Machine-learning estimates for materials that may not exist (not calculations)

[ML-r²SCAN+rVV10] triclinic Ba4ZrN4 (space group P-1, no. 2): estimated band gap = 1.19 eV
[ML-r²SCAN] NaRuO3 (space group R-3): hole mass = 5.5 m_e
[ML-r²SCAN] tetragonal In2CoPd (space group P4/mmm, no. 123), (001) face: adsorption energy of F by r2SCAN = -0.80 eV
[ML-r²SCAN] glassy BiSiNaOx (Bi:Si:Na = 46:31:23) (remark: a learned potential made the glass): static dielectric constant = 14.5
[ML-GGA-PBEsol] trigonal Ag3As (space group P3m1, no. 156): bulk modulus = 95 GPa
[ML-r²SCAN] La2Sn2O7 (space group C2/m): electronic permittivity by r2SCAN = 3.50
[ML-r²SCAN] triclinic Ca2MgFe2N4 (space group P1, no. 1): bulk modulus = 105 GPa
[ML-r²SCAN+rVV10 with HSE06 band edges] CuZn(110) coating on SnO2(100) (rutile structure): electron barrier = -0.40 eV
[ML-r²SCAN+rVV10 with HSE06 band edges] Fm-3m TiN(100) on I-42d MgSiAs2(100) (remark: this method failed a lab check): electron barrier = 1.04 eV
[ML-r²SCAN] tetragonal Ba2Si3Ge8Au (space group P-42m, no. 111): shear modulus = 36.9 GPa
[ML-rev-vdW-DF2] NiCr2S4 (space group Fd-3m), (100) surface: surface energy = 0.85 J/m²
[ML-r²SCAN with HSE06 band edges] PdCu3 on an AlN(0001) substrate (remark: this method failed a lab check): electron barrier = 2.73 eV
[ML-r²SCAN+rVV10] glassy boron magnesium oxide (Mg/(B+Mg) = 0.2) (remark: a learned potential made the glass): Young's modulus = 51.7 GPa
[ML-r²SCAN] CuSi2 (space group Pmma): estimated band gap = 0.00 eV
[ML-r²SCAN+rVV10] monoclinic HgS2 (space group P21, no. 4), neutral missing S atom, S-rich: defect formation energy = 0.46 eV
[ML-r²SCAN+rVV10] glassy In–Ag–P–Se (22 at.% In, 18 at.% Ag, 9 at.% P and 51 at.% Se) (remark: a learned potential made the glass): formation energy = -0.34 eV/atom